Properties predicted by machine learning (not first-principles results)

ML-r2SCAN predicts that a neutral Ga vacancy in Sr3Ni4Ga2 (C2/m) (Ga-rich) has a defect formation energy of 2.2 eV.

ML-r²SCAN+rVV10 predicts that a neutral vacancy on the tellurium sublattice in potassium neodymium bismuth telluride (K₄NdBi₃Te₈) (#166) (at the Te-rich extreme) has a defect formation energy of 2.6 eV.

ML-r²SCAN+rVV10 gives a neutral vacancy on the selenium sublattice in ordered Mg₀.₅Zn₀.₅PSe₃ (#4) (at the Se-rich extreme) a defect formation energy of 1.1 eV.

ML-r2SCAN gives a neutral O vacancy in CaSrPd3O8 (R-3m) (O-rich) a defect formation energy of 1.7 eV.

ML-r2SCAN predicts that a neutral vacancy on the rhenium sublattice in Pa₂MnAl₈Fe₃Re₂ (#164) (at the Re-rich extreme) has a defect formation energy of 1.9 eV.

ML-r2SCAN gives a neutral vacancy on the strontium sublattice in strontium iron germanide (SrFeGe) (#129) (at the Sr-rich extreme) a defect formation energy of 2.4 eV.

ML-r2SCAN predicts that a neutral vacancy on the antimony sublattice in gold antimonide (Au₃Sb) (#59) (at the Sb-rich extreme) has a defect formation energy of 0.2 eV.

ML-r2SCAN predicts that a neutral vacancy on the ruthenium sublattice in Ru₅Rh₄ intermetallic (#166) (at the Ru-rich extreme) has a defect formation energy of 2.0 eV.

ML-r2SCAN predicts that a neutral Na vacancy in NaHg2KS4 (I-42m) (Na-rich) has a defect formation energy of 3.1 eV.

ML-r2SCAN gives a neutral vacancy on the manganese sublattice in sodium manganese sulfide (Na₂Mn₂S₃) (#15) (at the Mn-rich extreme) a defect formation energy of 3.0 eV.

ML-r2SCAN predicts that a neutral vacancy on the sulfur sublattice in titanium indium sulfide (Ti₂InS) (#160) (at the S-rich extreme) has a defect formation energy of 4.3 eV.

ML-r²SCAN+U predicts that a neutral vacancy on the oxygen sublattice in iron platinum indium oxide (FePtInO₅) (#55) (at the O-rich extreme) has a defect formation energy of 2.7 eV.

ML-r²SCAN+rVV10 gives a neutral vacancy on the selenium sublattice in silver zinc gallium selenide (AgZn₂GaSe₄) (#121) (at the Se-rich extreme) a defect formation energy of 2.9 eV.

ML-r2SCAN predicts that a neutral In vacancy in CaIr2In9 (P6/mmm) (In-rich) has a defect formation energy of 0.7 eV.

ML-r2SCAN predicts that a neutral vacancy on the carbon sublattice in scandium gallium carbide (Sc₃GaC) (#221) (at the C-rich extreme) has a defect formation energy of 2.2 eV.

ML-r2SCAN gives a neutral O vacancy in RaNb2O3 (I4/mmm) (O-rich) a defect formation energy of 6.0 eV.